Machine-learning estimates, not calculations

compound  space group  case  functional  result
α-quartz SiO2  P3221  single Br atom replacing O and As occupying one Si site side by side  ML-estimated HSE06  binding energy associated with As_Si(-1) + Br_O(+1) → As_Si–Br_O(0) 2.91 eV
3C-SiC  -  Na on C's site next to interstitial F  ML-estimated HSE06  binding energy in the neutral charge state 3.25 eV